Surrogate-model predictions

Calculations on NdCd(110) deposited on Be(0001) with surrogate r2SCAN+rVV10 yield a work of separation W_sep of 2.24 J/m2.

With surrogate r2SCAN+rVV10, we obtain for V3Sb(111) deposited on LaGa2(10-11) a work of separation W_sep of 2.8 J/m2.

With surrogate r2SCAN+rVV10, we obtain for P6/mmm TaB2(0001) on Fm-3m HfB12(111) a work of separation W_sep of 7.81 J/m2.

With surrogate r2SCAN+rVV10, we obtain for PaAs2(001) deposited on InGaAs2(112) [zincblende (110)] (remark: this method failed a lab check: work of separation) a work of separation W_sep of 0.73 J/m2.

With surrogate r2SCAN+rVV10, we obtain for Pm-3m TbHg(111) on Im-3m Ta(111) a work of separation W_sep of 3.19 J/m2.

Calculations on LiPb(10-11) deposited on Pr2O2Te(101) with surrogate r2SCAN+rVV10 (remark: this method failed a lab check: work of separation) yield a work of separation W_sep of 0.87 J/m2.

With surrogate r2SCAN+rVV10, we obtain for P-3m1 Ti2O(10-10) on P63mc ZnS(0001)A [4H polytype] (remark: this method failed a lab check: work of separation) a work of separation W_sep of 2.69 J/m2.

Calculations on t-HfO2(001) deposited on ZnCr2O4(100) with surrogate r2SCAN+rVV10 yield a work of separation W_sep of 2.12 J/m2.

Calculations on a Re(0001)/MgF2(110) (rutile type) stack with surrogate r2SCAN+rVV10 (remark: this method failed a lab check: a work of adhesion's change between two substrates) yield a work of separation W_sep of 0.67 J/m2.

With surrogate r2SCAN+rVV10, we obtain for SrIn2O4(001) deposited on LiZnN(110) a work of separation W_sep of 1.58 J/m2.

Calculations on ThNiSn(110) deposited on CaO(100) with surrogate r2SCAN+rVV10 yield a work of separation W_sep of 1.08 J/m2.

With surrogate r2SCAN+rVV10, we obtain for Li2O(111) deposited on Ba3V2O8(0001) a work of separation W_sep of 0.61 J/m2.

With surrogate r2SCAN+rVV10, we obtain for FePt(001) deposited on Hf5Si3(10-11) a work of separation W_sep of 4.16 J/m2.

With surrogate r2SCAN+rVV10, we obtain for Cu2ZnSiTe4(110) deposited on ZnGa2O4(110) a work of separation W_sep of 0.92 J/m2.

With surrogate r2SCAN+rVV10, we obtain for P63/mmc ScTe(10-10) on P63mc BeO(10-10) (remark: this method failed a lab check: work of separation) a work of separation W_sep of 0.38 J/m2.

With surrogate r2SCAN+rVV10, we obtain for BiOCl(001) deposited on AgScSe2(10-10) a work of separation W_sep of 0.35 J/m2.

With surrogate r2SCAN+rVV10, we obtain for WC(10-11) deposited on Cu3TaSe4(110) (remark: this method failed a lab check: work of separation) a work of separation W_sep of 1.73 J/m2.

Calculations on Cu(111) deposited on GaO2H(100) with surrogate r2SCAN+rVV10 (remark: this method failed a lab check: work of separation) yield a work of separation W_sep of 0.62 J/m2.

With surrogate r2SCAN+rVV10, we obtain for YGa2(0001) deposited on NdSe(100) a work of separation W_sep of 1.56 J/m2.

Calculations on LaCuO3(01-12) deposited on NaNO3(10-14) with surrogate r2SCAN+rVV10 (remark: this method failed a lab check: work of separation) yield a work of separation W_sep of 0.82 J/m2.

Calculations on Rh(111) deposited on Pd2B(010) with surrogate r2SCAN+rVV10 yield a work of separation W_sep of 3.7 J/m2.

Calculations on Nb3B2(111) deposited on Nb3Si2(100) with surrogate r2SCAN+rVV10 yield a work of separation W_sep of 4.49 J/m2.

With surrogate r2SCAN+rVV10, we obtain for P42/mnm CrO2(101) on Fm-3m VH2(111) a work of separation W_sep of 2.4 J/m2.

With surrogate r2SCAN+rVV10, we obtain for Pnma ZrGe(001) on P63/mmc Co(10-11) a work of separation W_sep of 2.99 J/m2.

Calculations on Cmcm ZrSi2(001) on Pnma Co2Si(001) with surrogate r2SCAN+rVV10 yield a work of separation W_sep of 3.67 J/m2.

With surrogate r2SCAN+rVV10, we obtain for TaB2(10-12) deposited on orthorhombic perovskite BaTiO3(100) (remark: this method failed a lab check: work of separation) a work of separation W_sep of 2.3 J/m2.

Calculations on Sr3P4(010) deposited on SnO2(101) with surrogate r2SCAN+rVV10 yield a work of separation W_sep of 1.5 J/m2.

Calculations on P42/n Zr3Si(110) on Pm-3m MgAu(110) with surrogate r2SCAN+rVV10 yield a work of separation W_sep of 2.8 J/m2.

Calculations on Zr3O(10-11) deposited on CaNb2O6(100) with surrogate r2SCAN+rVV10 (remark: this method failed a lab check: work of separation) yield a work of separation W_sep of 1.94 J/m2.

With surrogate r2SCAN+rVV10, we obtain for AuZn(110) deposited on Bi2O2Se(101) (remark: this method failed a lab check: work of separation) a work of separation W_sep of 0.82 J/m2.

Calculations on P63/mcm Hf5Si3(0001) on R-3m CdCl2(0001) with surrogate r2SCAN+rVV10 (remark: this method failed a lab check: work of separation) yield a work of separation W_sep of 1.51 J/m2.

With surrogate r2SCAN+rVV10, we obtain for Im-3m Ta(110) on I4/mmm In(101) a work of separation W_sep of 2.82 J/m2.